Estimated by a model fitted to DFT

Calculations on Ta4AlC3(0001) [P6_3/mmc] covered by HgPo(110) [Fm-3m] with ML-estimated r2SCAN+rVV10 yield a work of interfacial separation of 2.57 J/m^2.

Calculations on YRh2(111) [Fd-3m] covered by TaNi2(110) [I4/mmm] with ML-estimated r2SCAN+rVV10 yield a work of interfacial separation of 3.53 J/m^2.

Calculations on Pm-3n Nb3Au(100) on P-3m1 Hf2N2S(01-11) with ML-estimated r2SCAN+rVV10 (remark: this method failed a lab check: work of separation) yield a work of interfacial separation of 2.05 J/m^2.

Calculations on SrCaSn(100) [Pnma] covered by FeNi3(100) [Pm-3m] with ML-estimated r2SCAN+rVV10 (remark: this method failed a lab check: work of separation) yield a work of interfacial separation of 1.61 J/m^2.